ML-DFT-r2SCAN predicts that the DyTi2Ir2 (103) surface (space group I4/mmm) has a surface energy of 1.8 J/m².

ML-r2SCAN+rVV10 gives the NaLiMnTe2 (101) surface (space group P4_32_12) a surface energy of 0.4 J/m².

ML-DFT-r2SCAN predicts that the Nb2Se (100) surface (space group C2/m) has a surface energy of 0.9 J/m².

ML-DFT-r2SCAN predicts that the CdAl4As4S (110) surface (space group Imm2) has a surface energy of 0.7 J/m².

ML-DFT-r2SCAN gives the (101) surface of Cs2Tl(NH2)F4 (space group P21) a surface energy of 0.1 J/m².

ML-DFT-r2SCAN predicts that the Tl3AgI2 (0001) surface (space group P-3m1) has a surface energy of 0.1 J/m².

ML-r2SCAN+rVV10 predicts that the (10-14) surface of Ca2Zn3 (space group R-3m) has a surface energy of 0.8 J/m².

ML-DFT-r2SCAN predicts that the Sr4Mg2Ga7Ge4 (0001) surface (space group R3m) has a surface energy of 0.7 J/m².